These calculated values have been blurred a little, so none is exact

According to approximate HSE06, Mg on Hf's site next to Ta on Hf's site in polar orthorhombic HfO2 (remark: some electrons of Mg_Hf–Ta_Hf(-5) may be the host's own; Mg_Hf–Ta_Hf(-5) may not be converged; some electrons of Mg_Hf–Ta_Hf(-6) may be the host's own; Mg_Hf–Ta_Hf(-6) may not be converged) has a position of the -5/-6 level above the VBM of 5.83 eV.